crystal & space group & method & static dielectric constant κ \\
\hline
tetragonal Be$_{4}$N$_{4}$Th & #140 & ML-r²SCAN and r²SCAN+rVV10 & 22.1 \\
YMoSe4 & Cmc21 & ML-PBEsol+U & 15.7 \\
SrCrCuSe2S & Cmcm & ML-r²SCAN and r²SCAN+rVV10 & 17.0 \\
cubic K$_{3}$Se$_{4}$Ta & #217 & ML-r²SCAN and r²SCAN+rVV10 & 7.7 \\
tetragonal Al$_{2}$PSb & #115 & ML-HSEsol & 10.3 \\
rhombohedral AlO$_{6}$RbTi$_{2}$ & #148 & ML-PBE0 & 12.4 \\
monoclinic CeO$_{6}$SbV & #11 & ML-r²SCAN+U, with HSE06's ε∞ & 22.7 \\
monoclinic Ac$_{3}$ErMg$_{3}$NiO$_{10}$ & #15 & ML-r²SCAN & 29.7 \\